Estimated by a model fitted to DFT

compound  theory  remark  ideal work of separation [J/m²]
HfTe2(0001)/Ba2ZnSb2(110)  surrogate r²SCAN+rVV10  this method failed a lab check: work of separation  0.45